Machine-learning estimates, not calculations

We ran surrogate r2SCAN+rVV10 on KCl (100)/BaI2 (001) and found that its interface separation energy is 0.3 J/m².
We ran surrogate r2SCAN+rVV10 on Pm-3m AuZn(110) on Cmcm NbB(001) and found that its interface separation energy is 3.3 J/m².
We ran surrogate r2SCAN+rVV10 on I4/mmm OsAl2(001) on Pnma Ca2Si(100) and found that its interface separation energy is 1.3 J/m².
We ran surrogate r2SCAN+rVV10 on Sn (100)/V3B2 (201) and found that its interface separation energy is 2.5 J/m².
We ran surrogate r2SCAN+rVV10 on Pt (111)/MgAl2C2 (0001) (remark: this method failed a lab check: work of separation) and found that its interface separation energy is 3.1 J/m².
We ran surrogate r2SCAN+rVV10 on TiS3 (001)/CaZn2As2 (10-11) and found that its interface separation energy is 0.4 J/m².
We ran surrogate r2SCAN+rVV10 on I-42d CuBS2(101) on Fm-3m SnTe(100) and found that its interface separation energy is 0.8 J/m².
We ran surrogate r2SCAN+rVV10 on I41md NbAs(001) on I4/mcm V5Si3(100) and found that its interface separation energy is 6 J/m².
We ran surrogate r2SCAN+rVV10 on Ni2In3 (0001)/MoO3 (100) (remark: this method failed a lab check: work of separation) and found that its interface separation energy is 0.8 J/m².
When AuSn (10-10)/Nb6C5 (110) is calculated with surrogate r2SCAN+rVV10, the interface separation energy is 2.4 J/m².
We ran surrogate r2SCAN+rVV10 on LiPd (0001)/MgPd (111) and found that its interface separation energy is 2.5 J/m².
When Sc (0001)/CrB-structured YSi (010) is calculated with surrogate r2SCAN+rVV10 (remark: this method has passed no lab check, and failed one on pairs that react), the work of interfacial separation per unit area is 2 J/m².
When Ga (010)/TiO2-terminated cubic perovskite-structured BaTiO3 (001) is calculated with surrogate r2SCAN+rVV10 (remark: this method failed a lab check: a work of adhesion's change between two substrates), the work of interfacial separation per unit area is 1 J/m².
We ran surrogate r2SCAN+rVV10 on Zr2Se (010)/hexagonal MoTe2 (0001) (remark: this method failed a lab check: work of separation) and found that its interface separation energy is 1.1 J/m².
When P6/mmm YSi2(11-20) on Immm K2PtS2(011) is calculated with surrogate r2SCAN+rVV10 (remark: this method failed a lab check: work of separation), the interface separation energy is 0.4 J/m².
We ran surrogate r2SCAN+rVV10 on Fm-3m Pt(111) on Pm-3m ScAl3(100) and found that its interface separation energy is 5.1 J/m².
When R-3m RbHoSe2(10-14) on F-43m InAs(110) is calculated with surrogate r2SCAN+rVV10, the interface separation energy is 0.5 J/m².
We ran surrogate r2SCAN+rVV10 on P63/mmc Tl(0001) on Im-3m Li(110) and found that its interface separation energy is 1.2 J/m².
When LiPb (10-11)/RbDyO2 (0001) is calculated with surrogate r2SCAN+rVV10 (remark: this method failed a lab check: work of separation), the interface separation energy is 0.4 J/m².
When CuPd (110)/B-terminated aluminium diboride-structured MgB2 (0001) is calculated with surrogate r2SCAN+rVV10 (remark: this method has passed no lab check, and failed one on pairs that react), the work of interfacial separation per unit area is 4.1 J/m².
When P21/m ZrSe3(001) on Ibam SiS2(010) is calculated with surrogate r2SCAN+rVV10, the interface separation energy is 0.2 J/m².
When TiSi2 (001) (Fddd)/TiB2 (10-11) is calculated with surrogate r2SCAN+rVV10, the interface separation energy is 3.5 J/m².
We ran surrogate r2SCAN+rVV10 on BaMoO4 (112)/Cu2ZnSnS4 (001) and found that its interface separation energy is 0.7 J/m².
When LaMg (100)/ThO2 (111) is calculated with surrogate r2SCAN+rVV10 (remark: this method failed a lab check: work of separation), the interface separation energy is 1 J/m².